Machine-learned estimates follow: all values approximate what the named method would give, and none is a calculation or measurement. Some random noise has been added.

For a system consisting of a layer of Sc(0001) on a substrate of W2C(111) (ζ-Fe2N structure) with 8.8 atoms of Al per square nanometre sandwiched between them (remark: not checked against measurements), the estimated r2SCAN work of separation is about 3.24 J/m2.
Within estimated r2SCAN+rVV10, the relaxed separation energy per unit area for the Ca(111)/Al-ended Ti2AlC(0001) (211 MAX structure) boundary decorated with 9.3 atoms of F per square nanometre (remark: this method has passed no lab check, and failed one on pairs that react) comes to 1.08 J/m².
With exchange and correlation described by estimated r2SCAN, the work of separation for an interface holding 2.9 atoms of N per square nanometre between Ir(001) and Na2O(111) (antifluorite structure) (remark: not checked against measurements) is about 0.4 J/m².
Our estimated r2SCAN estimate of the work of separation after relaxation for Sc(0001) on TaN-ended ε-Fe2N-type Ta2N(11-21) with B at 1.09 monolayer coverage where the two meet (remark: not checked against measurements) is 3.81 J/m².
